Crystal; Space group; Case; Functional; Remark; Result
Pa-3 PtP₂ (100) grown on P-6m2 MoP (10-10); -; -; ML-r2SCAN+rVV10; this method failed a lab check; work of separation W_sep 2.34 J/m²
Zr (0001)/Si-terminated La₂SiO₅ (010); -; -; ML-r2SCAN+rVV10 with HSE06 band edges; -; n-type SBH 1.47 eV
BaCuSi₂P₃; P2₁/m; (010) face, from the bulk band edges; ML-DFT-r2SCAN; -; valence band maximum below the vacuum level 4.11 eV
AcScSe₃; C2; temperature: 300; ML-DFT-r2SCAN; -; isotope-pure κph at T = 300 K, averaged over directions (BTE, r2SCAN) 1.11 W/m-K
GaSb/InAlAs (In content 43.75%) heterojunction (substrate: InAs(110)); -; -; ML-HSE06+SOC; this method failed a lab check; valence-band offset (GaSb minus In₀.₄₃₇₅Al₀.₅₆₂₅As) 0.80 eV
ZnCdSe (Zn content 50%)/HgCdS (Hg content 56.25%) heterojunction (substrate: InP(001)); -; -; ML-HSE06+SOC; this method failed a lab check; valence-band offset (Zn₀.₅Cd₀.₅Se minus Hg₀.₅₆₂₅Cd₀.₄₃₇₅S) 0.14 eV
chalcopyrite MgGeP₂; -; substitutional cadmium impurity at the magnesium site; an ML model of the study of a defect (r2SCAN, against HSE06's band edges, with one trapped carrier's self-interaction removed); further charges may be stable; ΔEf of the defect at midgap under optimal growth conditions for its formation 0.05 eV
Pm-3m TiRu (110) on Fm-3m Li₂S (110); -; -; ML-r2SCAN+rVV10 with HSE06 band edges; this method failed a lab check; n-type SBH 0.81 eV
GaPd₄Au; C2/m; -; ML-DFT-r2SCAN; -; predicted band gap Eg 0.00 eV
amorphous tungsten scandium oxide (W₀.₇₅Sc₀.₂₅O₂.₆₂₅); -; -; ML-DFT-r2SCAN; a learned potential made the glass; zero-frequency dielectric constant 10.9
U₂Pd₂Rh; P4/mbm; (201) face; ML-RPBE; -; DFT-RPBE adsorption energy E_ads of H -0.37 eV
Al₂ZrO₅; Cc; -; ML-DFT-HSE06; -; high-frequency relative permittivity 3.55
H26C32N4O3; P4/mbm; C vacancy; ML-r2SCAN+rVV10 with HSE06 band edges; further charges may be stable; (1+/0) level relative to the valence band maximum 0.17 eV
GaN/InP interface; -; -; ML-r2SCAN with hybrid band edges; "a learned potential made the glass; this method failed a lab check"; ΔEc (GaN relative to InP) 0.77 eV
Ga2Ge2O7; P21/c; -; ML-DFT-r2SCAN; -; total (electronic + ionic) dielectric constant 9.4
BaAg₂GeS₄; Ama2; (010) face, from the bulk band edges; ML-r2SCAN+rVV10; -; valence band maximum below the vacuum level 5.04 eV